These calculated values have been blurred a little, so none is exact

compound  symmetry  system  theory  remark  result
4H-SiC  P63mc  S on C's site next to interstitial C  approximate HSE06  S_C–C_i(0) has rearranged away from the named sites; S_C–C_i(-1) has rearranged away from the named sites  energy of the 0/-1 transition above the valence band top 2.62 eV
diamond  -  complex of the Al-on-C substitution and Al substituting for C at nearest-neighbour separation  approximate HSE06  -  thermodynamic 0/-1 level above the valence band 4 eV
monoclinic HfO2  -  complex of a carbon atom occupying an oxygen site and zirconium at a hafnium site  approximate HSE06  -  +3/+1 thermodynamic level (from VBM) 2.57 eV
α-quartz SiO2  -  C_O-S_O pair  approximate HSE06  C_O–S_O(-1) has rearranged away from the named sites; C_O–S_O(-2) has rearranged away from the named sites  transition level for -1/-2 relative to the VBM 5.02 eV
wurtzite GaN  -  complex of the C_Ga substitutional defect and S at a site normally held by N at nearest-neighbour separation  approximate HSE06  the host may rearrange around C_Ga–S_N(0)  transition level above valence band (+1/0) 3.55 eV
Cu2O  Pn-3m  1NN complex of the Cl-on-O substitution with substitutional Mg on the Cu site  approximate HSE06  Cl_O–Mg_Cu can rearrange into a lower defect  transition level above valence band (+2/+1) 0.78 eV
alpha-Al2O3  R-3c  Cl on O's site next to La on Al's site  approximate HSE06  -  transition level above valence band (+2/+1) 0.47 eV
monoclinic ZrO2  -  1NN complex of Nb substituting for Zr with one N atom in place of a host O atom  approximate HSE06  -  +3/0 level, VBM-referenced 0.87 eV
crystalline InGaZnO4, with Ga and Zn ordered in rows  -  aluminum at a zinc site next to a vacant zinc site  approximate HSE06  the host may rearrange around Al_Zn–v_Zn(+2); a lower state of Al_Zn–v_Zn(+2) may be missing  +2/-1 level, VBM-referenced 0.89 eV
fluorite CaF2  -  La occupying one Ca site in the first coordination shell of interstitial H  approximate HSE06  the host may rearrange around La_Ca–H_i(-1)  transition level above valence band (0/-1) 8.93 eV
zinc-blende GaAs  -  Si_Ga substitutional defect in the first coordination shell of the S-on-As substitution  approximate HSE06  -  ε(+1/0) above the valence band maximum 1.39 eV
rutile SnO2  -  Zn-on-Sn substitution next to Zn substituting for Sn  approximate HSE06  the host may rearrange around Zn_Sn–Zn_Sn(-2)  transition level for -2/-3 relative to the VBM 1.84 eV
HfZrO4  Pc  one N atom in place of a host O atom immediately neighbouring the Si_Hf substitutional defect, an ordered alloy  approximate HSE06  N_O–Si_Hf(+5) has rearranged away from the named sites; N_O–Si_Hf(+5) may not be converged; N_O–Si_Hf(+4) has rearranged away from the named sites  transition level above valence band (+5/+4) 1.81 eV
zinc-blende CdTe  -  Cd vacancy and a single Na atom replacing Cd on neighbouring sites  approximate HSE06  -  ε(0/-1) referenced to the valence band edge -0.5 eV
cubic BAs  F-43m  V_B defect with the Si-on-B substitution as its nearest neighbour  approximate HSE06  -  ε(-1/-2) − E_V 0.79 eV
diamond-cubic Ge  Fd-3m  nitrogen on the germanium site  approximate HSE06  -  transition level above valence band (+1/0) 0.31 eV